Estimates for ideal, clean interfaces

compound  theory  work of separation W_sep [J m⁻²]
Im-3m Fe(100) on Cmcm NbB(010)  surrogate r2SCAN+rVV10  4.2